Estimates from a network trained on simulations for possibly hypothetical materials (not simulated directly).

When Ca2SnO4 (Imma) is calculated with ML-r2SCAN meta-GGA, the bandgap pressure coefficient αP is 38 meV/GPa.
When SnAg₂CaSe₃S (No. 1) is calculated with ML-r2SCAN+rVV10, the bandgap pressure coefficient αP is -58 meV/GPa.
We ran ML-r2SCAN meta-GGA on CaW2O7 (C2221) and found that its bandgap pressure coefficient αP is 2 meV/GPa.
When C₄H₃SrN₂O₄ (No. 2) is calculated with ML-r2SCAN+rVV10, the bandgap pressure coefficient αP is -38 meV/GPa.
When InMgCs₂F₇ (No. 74) is calculated with ML-r2SCAN meta-GGA, the bandgap pressure coefficient αP is 64 meV/GPa.
When MgCd2MnS4 (I-42m) is calculated with ML-r2SCAN meta-GGA, the bandgap pressure coefficient αP is 39 meV/GPa.
When CeMoAlO6 (P21/c) is calculated with ML-r2SCAN+U, the bandgap pressure coefficient αP is -36 meV/GPa.
When AuSbP₂F₁₂ (No. 1) is calculated with ML-r2SCAN+rVV10, the bandgap pressure coefficient αP is -68 meV/GPa.
When C₁₀H₁₀Si₄ (No. 2) is calculated with ML-r2SCAN+rVV10, the bandgap pressure coefficient αP is -61 meV/GPa.
When Sr₃GeS₄ (No. 31) is calculated with ML-r2SCAN+rVV10, the bandgap pressure coefficient αP is -69 meV/GPa.
When GaCaTb₃S₇ (No. 173) is calculated with ML-r2SCAN meta-GGA (remark: 4f levels left out), the bandgap pressure coefficient αP is -22 meV/GPa.
We ran ML-r2SCAN+rVV10 on Rb₂Te₂O₅ (No. 14) and found that its bandgap pressure coefficient αP is -54 meV/GPa.
We ran ML-r2SCAN+rVV10 on Te16H24Cl2N2O4 (P-1) and found that its bandgap pressure coefficient αP is -91 meV/GPa.
We ran ML-r2SCAN meta-GGA on RuPdHf₈O₂₀ (No. 14) and found that its bandgap pressure coefficient αP is 0 meV/GPa.
When ordered CdTe₀.₇₅S₀.₂₅ (No. 160) is calculated with ML-r2SCAN+rVV10, the bandgap pressure coefficient αP is 25 meV/GPa.
We ran ML-r2SCAN+rVV10 on TlLiHAsO₃ (No. 5) and found that its bandgap pressure coefficient αP is -99 meV/GPa.